ML estimates for materials that may not exist:

## I4/mmm Sr4P2O(001) on P2/c MgWO4(110)
ML-r2SCAN+rVV10 results
remark: this method failed a lab check
ideal work of separation: 0.98 J m⁻²

## AuZn(110) (Pm-3m)/Ag3AsS3(11-20) (R3c) interface
ML-r2SCAN+rVV10 results
remark: this method failed a lab check
ideal work of separation: 1.13 J m⁻²

## ZnIn2Te4(100) (I-4)/Sb2Se3(100) (Pnma) interface
ML-r2SCAN+rVV10 results
remark: this method failed a lab check
ideal work of separation: 0.16 J m⁻²

## SrNb4O6(001) (P4/mmm)/SrZrO3(100) (Pm-3m) interface
ML-r2SCAN+rVV10 results
remark: this method failed a lab check
ideal work of separation: 2.63 J m⁻²